These calculated values have been blurred a little, so none is exact

formula & symmetry & system & method & remark & result \\
\hline
SiC (silicon carbide) & F-43m & copper interstitial migration, 3C, q=+1 & approximate r²SCAN & - & barrier to long-range migration in three dimensions 1.63 eV \\
wurtzite GaN & P63mc & Be on Ga's site next to Fe on Ga's site & approximate HSE & - & complex binding energy (Be_{Ga}′ + Fe_{Ga}′ ⇌ (Be_{Ga}-Fe_{Ga})′′, isolated defects minus complex) -0.36 eV \\
periclase (magnesium oxide) & - & substitutional fluorine on the oxygen site paired with a magnesium vacancy (F_{O}–V_{Mg}) & approximate HSE & - & (1+/2+) charge transition level above the VBM 0.37 eV \\
bixbyite In2O3 & Ia-3 & Ti on In's site next to a vacancy of In & approximate HSE & the host may rearrange around Ti_In–v_In(+1) & complex binding energy (Ti_{In}^• + V_{In}^× ⇌ (Ti_{In}-V_{In})^•, isolated defects minus complex) 0.64 eV \\
germanium-I & - & substitutional arsenic paired with substitutional carbon (As_{Ge}–C_{Ge}) & approximate HSE & - & complex binding energy (As_{Ge}^• + C_{Ge}^× + 2 e⁻ ⇌ (As_{Ge}-C_{Ge})′, isolated defects minus complex) 0.13 eV \\
wurtzite AlN & P63mc & interstitial H next to interstitial H & approximate HSE & - & complex binding energy (H_{i}′ + H_{i}^• ⇌ (H_{i}-H_{i})^×, isolated defects minus complex) 1.58 eV \\
diamond cubic silicon & - & substitutional carbon paired with an interstitial cobalt atom (C_{Si}–Co_{i}) & approximate HSE & - & complex binding energy (neutral pair from neutral constituents, isolated defects minus complex) 0.35 eV \\
GeO2 (germanium dioxide) & P42/mnm & helium interstitial migration, rutile, q=0 & approximate r²SCAN & - & Em along [0 0 1] 0.07 eV \\
alpha-quartz SiO2 & P3221 & Mg on Si's site next to Mg on Si's site & approximate HSE & Mg_Si–Mg_Si(-4) may not be converged; Mg_Si–Mg_Si can rearrange into a lower defect & complex binding energy (Mg_{Si}′′ + Mg_{Si}′′ ⇌ (Mg_{Si}-Mg_{Si})′′′′, isolated defects minus complex) -3.03 eV \\
InP (indium phosphide) & F-43m & silver interstitial migration, zinc-blende, q=+1 & approximate r²SCAN & - & barrier to long-range migration in three dimensions 0.49 eV \\
TiO2 (titanium dioxide) & P42/mnm & vacancy-mediated sulfur diffusion on the oxygen sublattice, rutile, q=+2 & approximate HSE & - & (0 0 1) in-plane migration barrier 1.8 eV \\
C (carbon) & Fd-3m & substitutional silicon paired with an interstitial hydrogen atom (Si_{C}–H_{i}) & approximate HSE & - & complex binding energy (Fermi level at the conduction band minimum, isolated defects minus complex) -0.05 eV \\
BeO (beryllium oxide) & P63mc & argon interstitial migration, wurtzite, q=0 & approximate HSE & - & barrier to long-range migration in three dimensions 1.08 eV \\
ZnTe (zinc telluride) & F-43m & tungsten interstitial migration, zinc-blende, q=0, unpaired electrons: 4 & approximate r²SCAN & The search reached its limit of time before it had tried every likely hop, so a lower path is likelier than usual & barrier to long-range migration in three dimensions 0.63 eV \\
monoclinic hafnium oxide & P21/c & substitutional indium on the hafnium site paired with substitutional magnesium on the hafnium site (In_{Hf}–Mg_{Hf}) & approximate HSE & the host may rearrange around In_Hf–Mg_Hf(+1); the host may rearrange around In_Hf–Mg_Hf(0) & (0/1+) charge transition level above the VBM 0.24 eV \\
Al2O3 & R-3c & Ga migration by the interstitial mechanism, corundum, charge +3 & approximate r²SCAN & - & barrier to long-range migration in three dimensions 3.13 eV \\